Machine-learning estimates, not calculations

Fd-3m YNi2(111) on P63/mmc SrCuAs(0001) by surrogate r2SCAN+rVV10 (remark: this method failed a lab check: work of separation) → work of separation 1.8 J/m²